Surrogate-model predictions

Compound & Symmetry & System & Functional & Remark & Result \\
\hline
HfO2 & Pca21 & one Cu atom in an interstitial position directly beside interstitial Be & estimated HSE06 & shallow levels aren't counted & +3/+1 thermodynamic level (from VBM) 4.08 eV \\
β-Si3N4 & - & C on Si's site next to interstitial C & surrogate HSE06 & shallow levels aren't counted & position of the -1/-2 level above the VBM 3.8 eV \\
4H-SiC & P63mc & nearest-neighbour pair of Be at an interstitial site and S occupying one C site & ML-HSE06 & shallow levels aren't counted & thermodynamic charge transition level (+4/+2) from the valence band 0.85 eV \\
bixbyite indium sesquioxide & Ia$\bar{3}$, No. 206 & complex of In-site Ti and the vanadium interstitial & ML-estimated HSE06 & shallow levels aren't counted & (+3/+2) level relative to the valence band maximum 1.98 eV \\